Machine-learning estimates for possibly hypothetical materials (not first-principles results).

Formula  Symmetry  System  Method  Remark  Result
Au3Zn on top of Si(111)  -  -  ML-r²SCAN with HSE06 band edges  this method failed a lab check  n-type Schottky barrier height 0.8 eV
La6Bi2TeO14  I2_13  -  ML-r2SCAN meta-GGA  -  bulk modulus 97 GPa
junction between Al0.1875Ga0.8125As0.875P0.125 and InGaP (62.5% In), coherently strained to (001)-oriented GaAs  -  -  ML-HSE06 + spin-orbit coupling  this method failed a lab check  band offset VBM(Al0.1875Ga0.8125As0.875P0.125) − VBM(In0.625Ga0.375P) 0.3 eV
junction between β-Ga2O3 and β-(Al0.125Ga0.875)2O3, coherently strained to (010)-oriented β-Al2O3  -  -  an ML model of a dielectric-dependent hybrid + spin-orbit coupling  this method failed a lab check  band offset CBM(β-Al0.25Ga1.75O3) − CBM(β-Ga2O3) 0.3 eV
a-HfO2–crystalline W3TiN4 interface, interfacial oxygen 4.5 nm⁻²  -  -  ML-r2SCAN meta-GGA  a learned potential made the glass; this method failed a lab check  Φm,eff 4.7 eV
Ag(001) on WSi-ended W5Si3(110) (W5Si3 structure)  -  -  ML-r²SCAN+rVV10  this method failed a lab check  work of separation (WoS) 2.7 J/m2
Ba4ZnGa  P4/mmm  neutral zinc vacancy (VZn), Zn-rich  ML-r2SCAN meta-GGA  -  formation enthalpy 0.4 eV
FeNi3(111) (Pm-3m) deposited on BeS(110) (F-43m)  -  -  ML-r²SCAN+rVV10  this method failed a lab check  work of interfacial separation 1.3 J/m2